Ga0.75Al0.25As/AlP0.625As0.375, strained to In0.25Ga0.75As (110); ML-HSE06+SOC (remark: this method failed a lab check); conduction band step from Al0.25Ga0.75As to AlAs0.375P0.625 0.0 eV
In0.375Al0.5Ga0.125P/Ga0.6875Al0.3125As, strained to GaAs0.5P0.5 (001); ML-HSE06+SOC (remark: this method failed a lab check); conduction band step from In0.375Al0.5Ga0.125P to Al0.3125Ga0.6875As 0.3 eV
Si0.59375Ge0.375Sn0.03125/Ge0.84375Si0.15625, strained to Si (001); ML-HSE06+SOC (remark: this method failed a lab check); conduction band step from Si0.59375Ge0.375Sn0.03125 to Si0.15625Ge0.84375 0.2 eV
Ga0.9375Al0.0625As/Al0.6875Ga0.3125As0.5Sb0.5, strained to InP (001); ML-HSE06+SOC (remark: this method failed a lab check); conduction band step from Al0.0625Ga0.9375As to Al0.6875Ga0.3125As0.5Sb0.5 0.7 eV
Cd0.8125Zn0.1875Se/Al0.5In0.5As, strained to GaP0.5625Sb0.4375 (001); ML-HSE06+SOC (remark: this method failed a lab check); conduction band step from Zn0.1875Cd0.8125Se to In0.5Al0.5As 0.6 eV
Zn0.5625Hg0.4375S/ZnTe0.3125S0.6875, strained to InP (001); ML-HSE06+SOC (remark: this method failed a lab check); conduction band step from Hg0.4375Zn0.5625S to ZnS0.6875Te0.3125 0.9 eV
Hg0.375Cd0.625Se0.5625Te0.4375/Hg0.6875Cd0.3125S0.0625Te0.9375, strained to CdTe (001); ML-HSE06+SOC (remark: this method failed a lab check); conduction band step from Hg0.375Cd0.625Se0.5625Te0.4375 to Hg0.6875Cd0.3125S0.0625Te0.9375 -0.1 eV
Al0.25In0.75P/Al0.625In0.375As, strained to In0.1875Ga0.8125As (001); ML-HSE06+SOC (remark: this method failed a lab check); conduction band step from In0.75Al0.25P to In0.375Al0.625As 0.1 eV
GaAs/GaAs0.8125P0.1875 on Al0.375Ga0.625As(001); ML-HSE06+SOC (remark: this method failed a lab check); conduction band step from GaAs to GaAs0.8125P0.1875 0.1 eV
Al0.0625Ga0.9375As0.1875Sb0.8125/InP0.9375As0.0625, strained to InP (001); ML-HSE06+SOC (remark: this method failed a lab check); conduction band step from Al0.0625Ga0.9375As0.1875Sb0.8125 to InAs0.0625P0.9375 -0.5 eV
Al0.8125In0.1875P/In0.125Al0.1875Ga0.6875As0.5625Sb0.4375, strained to InP (001); ML-HSE06+SOC (remark: this method failed a lab check); conduction band step from In0.1875Al0.8125P to In0.125Al0.1875Ga0.6875As0.5625Sb0.4375 0.2 eV
Al0.6875Ga0.3125As0.5Sb0.5/GaSb0.4375As0.5625, strained to InP (001); ML-HSE06+SOC (remark: this method failed a lab check); conduction band step from Al0.6875Ga0.3125As0.5Sb0.5 to GaAs0.5625Sb0.4375 -0.6 eV
GaP/Ga0.75Al0.25P, strained to GaAs0.0625P0.9375 (001); ML-HSE06+SOC (remark: this method failed a lab check); conduction band step from GaP to Al0.25Ga0.75P -0.1 eV
Ga0.875In0.125As/Al0.6875In0.3125As, strained to InP (001); ML-HSE06+SOC (remark: this method failed a lab check); conduction band step from In0.125Ga0.875As to In0.3125Al0.6875As 0.7 eV
CdTe0.625Se0.375/Al0.25In0.75As, strained to GaSb (001); ML-HSE06+SOC (remark: this method failed a lab check); conduction band step from CdSe0.375Te0.625 to In0.75Al0.25As -0.3 eV
AlSb0.3125As0.6875/Ga0.5625In0.4375As, strained to InP (001); ML-HSE06+SOC (remark: this method failed a lab check); conduction band step from AlAs0.6875Sb0.3125 to In0.4375Ga0.5625As -0.7 eV
Al0.9375Ga0.0625As0.5625P0.4375/GaP0.125As0.875, strained to GaAs (001); ML-HSE06+SOC (remark: this method failed a lab check); conduction band step from Al0.9375Ga0.0625As0.5625P0.4375 to GaAs0.875P0.125 0.1 eV
In0.75Al0.25As/In0.75Al0.25As0.5Sb0.5 on GaSb(001); ML-HSE06+SOC (remark: this method failed a lab check); conduction band step from In0.75Al0.25As to In0.75Al0.25As0.5Sb0.5 0.3 eV
ZnTe0.1875Se0.8125/Sn0.0625Si0.9375, strained to GaAs (110); ML-HSE06+SOC (remark: this method failed a lab check); conduction band step from ZnSe0.8125Te0.1875 to Si0.9375Sn0.0625 -0.4 eV
In0.125Al0.875As0.25Sb0.75/CdSe0.5625S0.4375, strained to GaSb (001); ML-HSE06+SOC (remark: this method failed a lab check); conduction band step from In0.125Al0.875As0.25Sb0.75 to CdS0.4375Se0.5625 -1.1 eV
Ga0.6875In0.3125P/Ga0.0625Al0.9375P, strained to In0.3125Ga0.6875P (001); ML-HSE06+SOC (remark: this method failed a lab check); conduction band step from In0.3125Ga0.6875P to Al0.9375Ga0.0625P -0.6 eV
Zn0.875Mg0.125O/GaN, strained to GaN (10−10); ML-HSE06+SOC (remark: this method failed a lab check); conduction band step from Mg0.125Zn0.875O to GaN 0.2 eV
Ga0.1875Al0.8125As/Ga0.0625Al0.9375As, strained to In0.048Ga0.952As (110); ML-HSE06+SOC (remark: this method failed a lab check); conduction band step from Al0.8125Ga0.1875As to Al0.9375Ga0.0625As -0.1 eV
ZnS0.4375Te0.5625/In0.0625Al0.25Ga0.6875P on Ge(110); ML-HSE06+SOC (remark: this method failed a lab check); conduction band step from ZnS0.4375Te0.5625 to In0.0625Al0.25Ga0.6875P -0.2 eV